# ML estimates for known or invented materials

Within ML-r²SCAN, the Y-Rh-Pt compound Y4RhPt (P2_1/m, monoclinic) is found to have a daylight through a 10 nm film of 33 %. Within ML-r²SCAN, HfCuZn11 (P-1) is found to have a daylight through a 10 nm film of 16 %. Within ML-r²SCAN, the Mg-Zn-Ga compound MgZn2Ga (Fm-3m, cubic) is found to have a daylight through a 10 nm film of 10 %. Within ML-r2SCAN+rVV10, CaSb2 (calcium diantimonide) (P2_1/m, monoclinic) is found to have a daylight through a 10 nm film of 21 %. Ta3NbGa8Ni4 (Pmm2) was studied in ML-r²SCAN, where its daylight through a 10 nm film equals 22 %. Within ML-r²SCAN, Sr2MgAu3Al4 (P-4m2) is found to have a daylight through a 10 nm film of 35 %. Within ML-r²SCAN, the Mg-Pt-In-Ga compound Mg5PtIn2Ga2 (P2_1, monoclinic) is found to have a daylight through a 10 nm film of 16 %. Within ML-r²SCAN, the Ba-Zn-Sn-Au compound Ba2Zn2Sn5Au6 (F-43m, cubic) is found to have a daylight through a 10 nm film of 23 %. Within ML-r²SCAN, Y6RuGe5 (Fm-3m) is found to have a daylight through a 10 nm film of 29 %. Within ML-r²SCAN, the La-Co-Ga compound LaCo4Ga6 (P-6m2, hexagonal) is found to have a daylight through a 10 nm film of 24 %. Within ML-r²SCAN, the Ba-Zn-Cu-Pt compound Ba15ZnCu12Pt2 (P4/mmm, tetragonal) is found to have a daylight through a 10 nm film of 41 %. Within ML-r²SCAN, Pt2Cu2Ge (R-3m) is found to have a daylight through a 10 nm film of 32 %. NbVGeC (P-3m1, trigonal) was studied in ML-r²SCAN, where its daylight through a 10 nm film equals 25 %. Sr2InCo12SbAu14 (Pmm2, orthorhombic) was studied in ML-r²SCAN, where its daylight through a 10 nm film equals 24 %. the Cr-Rh-Pt compound Cr2RhPt (P4/mmm, tetragonal) was studied in ML-r²SCAN, where its daylight through a 10 nm film equals 13 %. Within ML-r²SCAN, TiCoZn2 (I4/mmm) is found to have a daylight through a 10 nm film of 19 %. Within ML-r²SCAN, the Fe-Cu-Ga compound FeCuGa (P3m1, trigonal) is found to have a daylight through a 10 nm film of 25 %. ScTiCu4GaSb (P4/mmm, tetragonal) was studied in ML-r²SCAN, where its daylight through a 10 nm film equals 29 %. ordered Ba2EuSe1.8S1.2 (I4mm, tetragonal) was studied in ML-r2SCAN+rVV10, where its daylight through a 10 nm film equals 89 %. Within ML-r²SCAN, Zr3Pt3Rh3S2O (P4/mmm, tetragonal) is found to have a daylight through a 10 nm film of 23 %. scandium hafnium niobium nitride (Sc2HfNbN4) (P2/m, monoclinic) was studied in ML-r²SCAN, where its daylight through a 10 nm film equals 62 %. BaLa5Hg6Te3Se9 (P-4m2) was studied in ML-r2SCAN+rVV10, where its daylight through a 10 nm film equals 53 %. Within ML-r²SCAN, the Mg-Pd-Ga compound Mg2PdGa3 (P6_3/mmc, hexagonal) is found to have a daylight through a 10 nm film of 14 %. Within ML-r²SCAN, Hf3Nb6Te2Au (P31m) is found to have a daylight through a 10 nm film of 21 %. Within ML-r²SCAN, Ti2Ag2Al (I4/mmm) is found to have a daylight through a 10 nm film of 22 %. Within ML-r²SCAN, Mn5V2GeB4MoIr5 (P3m1, trigonal) is found to have a daylight through a 10 nm film of 15 %. SrPt4Ga (Pmma) was studied in ML-r²SCAN, where its daylight through a 10 nm film equals 21 %. Within ML-r²SCAN, the Hf-Pt-Zn compound HfPt6Zn5 (Cmmm, orthorhombic) is found to have a daylight through a 10 nm film of 23 %. Within ML-r²SCAN, titanium tantalum molybdenum boride (TiTa2MoB4) (Pmm2, orthorhombic) is found to have a daylight through a 10 nm film of 24 %. V2N (P-3m1) was studied in ML-r2SCAN+rVV10, where its daylight through a 10 nm film equals 17 %. Within ML-r²SCAN, sodium neptunium fluoride (NaNp2F8) (P-1, triclinic) is found to have a daylight through a 10 nm film of 97 %. Ca2PtBa4Sn3 (P-4m2) was studied in ML-r²SCAN, where its daylight through a 10 nm film equals 31 %.